These calculated values have been blurred a little, so none is exact

monoclinic hafnia (space group P2_1/c), (Y_Hf + Zr_Hf) complex / approximate HSE / transition level above valence band (+1/0): 0.13 eV
diamond cubic Si (space group Fd-3m), As on Si's site next to Pt on Si's site / approximate HSE / transition level above valence band (0/-1): 0.94 eV
cubic Sc2O3 (space group Ia-3), N on O's site next to N on O's site / approximate HSE / transition level above valence band (+3/+2): 1.74 eV
α-quartz silica, (Al_Si + Al_Si) complex / approximate HSE / transition level above valence band (-1/-2): 3.28 eV
molybdenite (molybdenum disulphide) (space group P6_3/mmc), (Ta_Mo + V_Mo) complex / approximate HSE / transition level above valence band (0/-1): 0.28 eV
α-aluminum oxide (space group R-3c), (F_O + Zn_Al) complex / approximate HSE / transition level above valence band (+1/0): 0.55 eV
β-gallium(III) oxide (space group C2/m), (Fe_Ga + Zn_Ga) complex / approximate HSE / transition level above valence band (0/-1): 1.23 eV
zinc-blende InP (space group F-43m), Be on In's site next to Mg on In's site / approximate HSE / transition level above valence band (0/-2): 0.57 eV
4H-silicon carbide, vanadium replacing Si paired with a vacancy on the Si sublattice / approximate HSE (remark: vanadium_Si–v_Si(+1) can rearrange into a lower defect; vanadium_Si–v_Si(0) can rearrange into a lower defect; vanadium_Si–v_Si can rearrange into a lower defect) / transition level above valence band (+1/0): -0.07 eV
CaF2 (space group Fm-3m), O on F's site next to a vacancy of F / approximate HSE / transition level above valence band (+1/0): 3.91 eV
monoclinic ordered Hf0.5Zr0.5O2 (space group Pc), (Al_Zr + F_O) complex, an ordered alloy / approximate HSE / transition level above valence band (-1/-2): 5.63 eV
monoclinic ZrO2 (space group P21/c), Ga on Zr's site next to N on O's site / approximate HSE (remark: Ga_Zr–N_O(+6) may not be converged) / transition level above valence band (+6/+4): -0.07 eV